These calculated values have been blurred a little, so none is exact

## wurtzite BeO (P63mc), complex of a H atom at an interstitial site and a H interstitial
approximate HSE06 results
binding energy (positive if they attract) (Fermi level at the conduction band's bottom): -0.19 eV

## cubic BAs (F-43m), interstitial H atom and the B monovacancy side by side
approximate HSE06 results
transition level above valence band (0/-1): 0.04 eV

## In2O3, F_O bound to a nearest-neighbour O vacancy, q = +1, bixbyite
approximate r2SCAN results
remark: r2SCAN's barrier changed by -0.48 eV from the smaller supercell to the larger, so it may not be converged in the cell's size; The final single points moved r2SCAN's barrier by +0.17 eV, so it depends on the k-points, or on which electronic state a run finds; At the lowest form or the saddle a carrier is only weakly bound, and spreads over much of the supercell
diffusion barrier (in all three dimensions): 1.62 eV

## Sc2O3 (Ia-3), -1 state of Cl in interstitial configuration, bixbyite
approximate r2SCAN results
remark: In r2SCAN a form with the displaced host atom further from the guest, or the host further rearranged, lies up to 0.6 eV below the lowest compact form
migration barrier (in all three dimensions): 1.81 eV

## 2H-WS2 (P63/mmc), H at an interstitial site as a nearest neighbour of interstitial H
approximate HSE06 results
binding energy when E_F lies at the conduction band's bottom: 2.01 eV

## MoS2 (P63/mmc), Pt in interstitial configuration carrying total charge 0, bulk 2H
approximate r2SCAN results
remark: r2SCAN's barrier changed by -0.10 eV from the smaller supercell to the larger, so it may not be converged in the cell's size
hopping barrier for long-range diffusion (within the (0 0 1) plane): 0.82 eV

## Si2N2O, interstitial Pd atom carrying total charge 0, orthorhombic
approximate r2SCAN results
migration enthalpy (along [0 0 1]): 0.36 eV

## wurtzite ZnO (P63mc), Cu on Zn's site next to F on O's site
approximate HSE06 results
neutral complex dissociation energy: 0.96 eV

## rhombohedral LaAlO3 (R-3c), substitutional N on the O sublattice next to a vacancy on the O site
approximate HSE06 results
remark: N_O–v_O(+6) may not be converged
binding energy (positive if they attract) (N_O(+4) + v_O(+2) → N_O–v_O(+6)): -0.5 eV

## bulk 2H-WSe2, Nb on W's site next to a vacancy of W
approximate HSE06 results
(0/-1) level measured from the valence band maximum: -0.2 eV

## ZB InP, nearest-neighbour configuration of substitutional S on the P site and S occupying one P site
approximate HSE06 results
binding energy, neutral complex from neutral partners: -0.54 eV

## hexagonal La2O3 (P-3m1), N_O-Zr_La pair
approximate HSE06 results
remark: the host may rearrange around N_O–Zr_La(+5); N_O–Zr_La(+5) may not be converged; N_O(+4) may not be converged
energy lowering upon pairing, N_O(+4) + Zr_La(+1) → N_O–Zr_La(+5): 0.68 eV

## monoclinic HfO2, Lu_Hf-Ti_Hf complex
approximate HSE06 results
+2/+1 ionization level above the VBM: -0.06 eV

## beta-Si3N4, Ge on Si's site next to a vacancy of N
approximate HSE06 results
binding energy (positive if they attract) (Ge_Si(0) + v_N(-1) → Ge_Si–v_N(-1)): 1.61 eV

## C (Fd-3m), Sn_C-V_C complex
approximate HSE06 results
transition level for +2/+1 relative to the VBM: 0.19 eV

## HfZrO4 (Pc), single Y atom replacing Hf with one Y atom in place of a host Hf atom as its nearest neighbour, an ordered alloy
approximate HSE06 results
remark: the host may rearrange around Y_Hf–Y_Hf(+1)
ε(+1/0) − E_V: 0.92 eV

## rutile TiO2, Ga_Ti-Mg_Ti complex
approximate HSE06 results
remark: sensitive to the host's soft mode; the host may rearrange around Ga_Ti–Mg_Ti(+2)
complex binding energy, Ga_Ti(+1) + Mg_Ti(0) + h⁺ → Ga_Ti–Mg_Ti(+2): 0.53 eV

## C-type Y2O3, V_Y-H_i complex
approximate HSE06 results
binding energy (positive if they attract) (v_Y(-3) + H_i(+1) → v_Y–H_i(-2)): 2.09 eV

## baddeleyite (ZrO2), complex of a single F atom replacing O and C at a site normally held by O at nearest-neighbour separation
approximate HSE06 results
binding energy of the -1 complex: 0.19 eV

## α-GaN, substitutional B on the Ga site directly beside one Li atom in an interstitial position
approximate HSE06 results
binding energy of the neutral pair: 0.13 eV

## diamond cubic Si (Fd-3m), Sn_Si-Cu_i pair
approximate HSE06 results
binding energy of the neutral pair: -0.11 eV

## zircon (ZrSiO4), complex of La occupying one Zr site and the N_O substitutional defect at nearest-neighbour separation
approximate HSE06 results
pair binding energy (La_Zr(-1) + N_O(+2) → La_Zr–N_O(+1)): 0.67 eV

## romarchite (SnO), vacancy of O next to interstitial H
approximate HSE06 results
remark: the atom fills the vacancy
binding energy for v_O(0) + H_i(+1) → v_O–H_i(+1): 1.09 eV

## w-AlN, first-neighbour pair formed by Zr on the Al sublattice and C substituting for N
approximate HSE06 results
ε(+3/+1) above the valence band maximum: 0.46 eV

## YF3 (Pnma), interstitial Zr diffusion, orthorhombic, charge +2, unpaired electrons: 2
approximate r2SCAN results
remark: If the spin changes on the way, to 0 unpaired electrons, the barrier in r2SCAN could be as low as 1.15 eV, or lower if opposite spins part; If the spin changes on the way, to 0 unpaired electrons, the barrier in HSE06 could be as low as 1.09 eV, or lower if opposite spins part
long-range migration barrier (along [0 1 0]): 1.74 eV

## alpha-quartz SiO2 (P3221), N on the O sublattice and Zr substituting for Si side by side
approximate HSE06 results
E_B (neutral): -0.72 eV

## Al2O3 (R-3c), Cl_int(+1), corundum
approximate r2SCAN results
activation energy for migration (in all three dimensions): 1.93 eV

## 3C-SiC, P on the Si sublattice directly beside one Al atom in place of a host Si atom
approximate HSE06 results
remark: Al_Si(0) may not be converged
binding energy in the neutral charge state: 2.19 eV

## bulk hexagonal BN, +2 state of the W interstitial, unpaired electrons: 2
approximate r2SCAN results
long-range migration barrier (within the (0 0 1) plane): 1.7 eV

## zinc-blende GaAs, complex of B at a Ga site and B in place of one Ga atom
approximate HSE06 results
pair binding energy at total charge 0: -0.43 eV

## zircon-type HfSiO4, fluorine in place of one oxygen atom paired with an Y_Hf substitution
approximate HSE06 results
energy lowering upon pairing, F_O(+1) + Y_Hf(-1) → F_O–Y_Hf(0): 0.55 eV

## SrTiO3 (I4/mcm), Co(i)^+3, tetragonal, unpaired electrons: 2
approximate HSE06 results
remark: If the spin changes on the way, to 4 unpaired electrons, the barrier in HSE06 could be as low as 1.76 eV
migration energy (in all three dimensions): 1.53 eV